Estimated by a model fitted to DFT

According to ML-estimated r2SCAN+rVV10, the hexagonal WSe2(0001)/tetragonal Pb2ZrTiO6(100) [perovskite (110)] interface has a W_sep of 0.4 J m⁻².
According to ML-estimated r2SCAN+rVV10, the cubic PrH2(111)/trigonal MgAl2C2(0001) interface (remark: this method failed a lab check: work of separation) has a W_sep of 1.1 J m⁻².
According to ML-estimated r2SCAN+rVV10, the orthorhombic W2C(111)/tetragonal CaMoO4(101) interface (remark: this method failed a lab check: work of separation) has a W_sep of 1.6 J m⁻².
At the ML-estimated r2SCAN+rVV10 level, Rh(111) on B2O3(01−11) (trigonal boria structure) (remark: this method failed a lab check: a work of adhesion's change between two substrates) shows a W_sep of 0.5 J m⁻².